Calculated results with some random noise added

| compound | symmetry | case | functional | remark | result |
|---|---|---|---|---|---|
| InGaZnO4 | P2/m | nearest-neighbor pair of a F atom at an interstitial site and a N atom occupying an O site, an ordered alloy | approximate HSE06 | N_O–F_i(+1) can rearrange into a lower defect; the host may rearrange around N_O–F_i(+1); N_O–F_i(0) can rearrange into a lower defect; the host may rearrange around N_O–F_i(0); N_O–F_i can rearrange into a lower defect | transition level above valence band (+1/0) 1.98 eV |
| α-quartz SiO2 | - | S on O's site next to interstitial F | approximate HSE06 | S_O–F_i(+3) can rearrange into a lower defect; S_O–F_i(+3) may not be converged; the host may rearrange around S_O–F_i(+3) | transition level above valence band (+3/+1) 0.05 eV |
| HfZrO4 | Pc | nearest-neighbor pair of a Sr_Hf substitution and La in place of one Zr atom, an ordered alloy | approximate HSE06 | the host may rearrange around La_Zr–Sr_Hf(+2); the host may rearrange around La_Zr–Sr_Hf(+1) | +2/+1 level, VBM-referenced 0.36 eV |
| monoclinic HfO2 | P21/c | nearest-neighbor pair of Ta at a Hf site and In at a Hf site | approximate HSE06 | - | ε(-1/-2) referenced to the valence band edge 5.3 eV |